# Values estimated by a neural network for known or invented materials

Calculations on B0.56P0.28Al0.16O1.004N0.517 glass with ML-r2SCAN with HSE06's shift (remark: a learned potential made the glass; this method failed a lab check) yield an estimated band gap energy by the Tauc method of 5.4 eV. With ML-r2SCAN with HSE06's shift, we obtain for amorphous Ge59Se28Te13 (remark: a learned potential made the glass; this method failed a lab check) an estimated band gap energy by the Tauc method of 0.5 eV.